Ru3Ni21Cu7MgC8 [P-31c]
functional: ML-r2SCAN meta-GGA
interband ε2 at 3 eV: 11.8

ordered In0.25Ga1.75Te3 [P6_3/mmc], at 300 kelvin
functional: ML-r²SCAN+rVV10
frequency at 90% cumulative lattice thermal conductivity: 63.6 1/cm

SnHfCa2O6 [R3]
functional: ML-r2SCAN meta-GGA
bulk modulus divided by modulus of rigidity: 1.91

C14H9NOS [P2_1]
functional: ML-r2SCAN meta-GGA
C12: 9 GPa